Estimates for ideal, clean interfaces

I4/mmm TaNi2(001) on Pa-3 RuSe2(100)
functional: ML-predicted r2SCAN+rVV10
remark: this method failed a lab check: work of separation
work of separation: 2.41 J/m²

Fm-3m BaF2(111) on R-3 ZnTiO3(0001)
functional: ML-predicted r2SCAN+rVV10
work of separation: 0.69 J/m²

ZrAl3(101) [I4/mmm] grown on Ti2AlN(0001) [P6_3/mmc]
functional: ML-predicted r2SCAN+rVV10
work of separation: 3.75 J/m²

Hf(0001) [P6_3/mmc] grown on MoSi2(001) [I4/mmm]
functional: ML-predicted r2SCAN+rVV10
work of separation: 4.36 J/m²

PrHg(110) [Pm-3m] grown on MgTiO3(01-12) [R-3]
functional: ML-predicted r2SCAN+rVV10
remark: this method failed a lab check: work of separation
work of separation: 1.24 J/m²

Ta5Si3(101) [I4/mcm] grown on Co(111) [Fm-3m]
functional: ML-predicted r2SCAN+rVV10
work of separation: 4.08 J/m²

Sc(0001)/rutile-type TiO2(101) interface
functional: ML-predicted r2SCAN+rVV10
remark: this method failed a lab check: a work of adhesion's change between two substrates
work of separation: 3.55 J/m²

AlP(111)B [F-43m] grown on Mg2Ge(111) [Fm-3m]
functional: ML-predicted r2SCAN+rVV10
work of separation: 0.94 J/m²

Nb4O5(100) [P4_2/nmc] grown on NbIr(101) [P4/mmm]
functional: ML-predicted r2SCAN+rVV10
work of separation: 4.12 J/m²

Fm-3m Pd(100) on Fm-3m LaSe(100)
functional: ML-predicted r2SCAN+rVV10
work of separation: 3.01 J/m²

Be(0001)/corundum-type In2O3(11−20) interface
functional: ML-predicted r2SCAN+rVV10
remark: this method failed a lab check: a work of adhesion's change between two substrates
work of separation: 2.17 J/m²

Ce(111)/Al-ended Ti2AlC(0001) interface
functional: ML-predicted r2SCAN+rVV10
remark: this method has passed no lab check, and failed one on pairs that react
work of separation: 2.52 J/m²